Estimates, from a fitted model

For each compound: ML-estimated band gap [eV]; ML-estimated incompressibility [GPa]; ML-estimated volume per atom [Å³]
Tl2Ti0.16In1.84SeS3 = 2.3, 30, 26.1
Na0.75Li0.25ScSe2O6 = 5.4, 41, 14.29
Te4As2O13 = 3.9, 38, 14.53
SrBi(IO3)5 = 3.5, 39, 15.85
Ge0.94Sn0.06O = 2.4, 42, 15.84
Lu4Si(SO)4 (C2/m) = 3.2, 110, 16.27
RbV(AgS2)2 = 1.6, 28, 24.7
Nd2Se2S (Pnma) = 2.2, 71, 25.7
GaAs0.55P0.45 = 2.0, 80, 21.5
CsSbS1.99Cr0.01O8 = 3.7, 21, 16.27
Sb0.6Ga1.4Te0.3 = 0.64, 52, 26.8
KSb3F10 (P6_3) = 5.1, 21, 16.85
TiCoSb0.98Pb0.02 = 0.9, 140, 16.94
PbSeBr = 1.8, 28, 28.9
Rb0.04K0.96VCdO4 = 3.2, 55, 15.63
Rb2CuCl3.7Zr0.3 = 2.8, 18, 28.5
Li2Zr0.9Ce0.1TeO6 = 3.6, 130, 10.75
GeSe0.3S0.7 = 1.4, 38, 21.2
BaIn2P1.6As2.4O14 = 3.7, 63, 13.62
Ag2BeGeS4 = 2.9, 72, 19.56
samarium orthoantimonate (Fm-3m) = 4.0, 160, 13.12
GdOI = 4.5, 38, 24.6
BaIn2Se3.3S0.7 = 2.5, 31, 30.2
Fe2ScO4 = 0.73, 150, 11.46
Al0.28Ga0.6732In0.04B0.0068N = 3.7, 200, 11.29
Zr2PdS6 = 1.2, 41, 20.8
Sn4OI6 = 1.8, 19, 35.2
K1.84Rb0.16HgCl4 = 3.8, 15, 30.4
PbNbNO2 = 1.6, 150, 13.55
Bi4.99Dy0.01BrO7 = 2.8, 42, 18.47
Rb2GeSe0.06Te0.94O6 = 3.9, 61, 15.50
HgSe4SnSr = 2.1, 32, 29.0